{"formula": "Sr4Cu6As7PAu2", "sg": "R-3", "xc": "ML-r2SCAN meta-GGA", "plasma frequency [eV]": 3.24}
{"formula": "Co2Ni3MoPdO10", "sg": "P-31c, No. 163", "xc": "ML-r2SCAN+U", "electron effective mass [electron masses]": 3.2}
{"formula": "Ba3U2O8(01-15) slab", "sg": "R-3m, No. 166", "xc": "ML-r2SCAN meta-GGA", "ionization energy [eV]": 3.17}
{"formula": "Ga8SbAs7", "sg": "F-43m, No. 216", "xc": "ML-r2SCAN+rVV10", "hole mass [m_e]": 0.34}
{"formula": "NbZn3 on an AlN (10-10) substrate", "xc": "ML-r2SCAN with HSE06 band edges", "remark": "this method failed a lab check", "electron barrier [eV]": 2.83}
{"formula": "Zn16Si2AgPd3", "sg": "P4/mmm", "xc": "ML-r2SCAN meta-GGA", "formation energy [eV per atom]": -0.13}
{"formula": "MnAl2Ga3Co", "sg": "Pmn21", "xc": "ML-r2SCAN meta-GGA", "bulk modulus [GPa]": 99}
{"formula": "In3Cr electrode on a-HfO2", "xc": "ML-r2SCAN meta-GGA", "remark": "a learned potential made the glass; this method failed a lab check", "effective work function [eV]": 3.94}
{"formula": "monolayer ZrSe2 on PtTe2", "xc": "ML-r2SCAN+rVV10 with HSE06 band edges", "remark": "this method failed a lab check", "electron barrier [eV]": 0.23}
{"formula": "BeCdSi2P4", "sg": "I-4, No. 82", "case": "B_Si, in the growth limit that most favours this defect", "xc": "ML-r2SCAN with HSE06 band edges", "remark": "further charges may be stable", "formation energy with Fermi level in mid gap [eV]": 1.09}
{"formula": "Fm-3m Ir (110) on Fm-3m LiF (100)", "xc": "ML-r2SCAN+rVV10", "remark": "this method failed a lab check", "work of separation [J/m²]": 0.65}
{"formula": "Ru", "sg": "P63/mmc", "case": "dilute Sr solute", "xc": "ML-r2SCAN meta-GGA", "heat of solution from its element [eV]": 4.83}
{"formula": "Ba2SnO4", "sg": "I4/mmm", "case": "Cs on Ba's site", "xc": "ML-DD-RSH-CAM", "remark": "further charges may be stable", "transition level above valence band (0/-1) [eV]": 1.92}
{"formula": "BaZr electrode on a-Al2O3", "xc": "ML-r2SCAN meta-GGA", "remark": "a learned potential made the glass; this method failed a lab check", "effective work function [eV]": 3.26}
{"formula": "CaZn2Ge2O7", "sg": "Imm2, No. 44", "case": "at 300 kelvin", "xc": "ML-r2SCAN meta-GGA", "isotopically pure lattice thermal conductivity [W/(m K)]": 3.4}
{"formula": "Fm-3m Al (110) on Pcca BiGaO3 (001)", "xc": "ML-r2SCAN+rVV10", "remark": "this method failed a lab check", "work of separation [J/m²]": 1.43}
{"formula": "P4/nmm LaOF (100) on P4/mbm Nb3Si2 (111), lattice match 2", "xc": "ML-r2SCAN+rVV10", "remark": "this method failed a lab check", "work of separation [J/m²]": 1.50}
{"formula": "Sr3Ti2O7", "sg": "Ccce, No. 68", "xc": "ML-r2SCAN meta-GGA", "electronic permittivity by r2SCAN": 4.91}
{"formula": "FePbF4(101) slab", "sg": "P-1, No. 2", "case": "from the bulk band edges", "xc": "ML-r2SCAN+U", "ionization energy [eV]": 5.16}
{"formula": "β-Al0.25In0.5Ga1.25O3/β-Al1.25In0.5Ga0.25O3 interface, (−201) orientation, at the in-plane lattice constant of β-Al1.25In0.5Ga0.25O3", "xc": "an ML model of a dielectric-dependent hybrid + spin-orbit coupling", "remark": "this method failed a lab check", "hole barrier from the first layer into the second [eV]": 0.30}
{"formula": "BeMn electrode on a-Al2O3", "xc": "ML-r2SCAN meta-GGA", "remark": "a learned potential made the glass", "unrelaxed work of separation [J/m²]": 2.35}
{"formula": "Fm-3m TiN(100) on P31c Si3N4(10-10)", "xc": "ML-r2SCAN+rVV10", "remark": "this method failed a lab check", "work of separation [J/m²]": 2.07}
{"formula": "Hf3FeAl12", "sg": "P4/mmm, No. 123", "xc": "ML-r2SCAN meta-GGA", "plasma frequency [eV]": 3.93}
{"formula": "GaRh4VIn2", "sg": "P4/mmm, No. 123", "xc": "ML-r2SCAN meta-GGA", "plasma frequency [eV]": 2.34}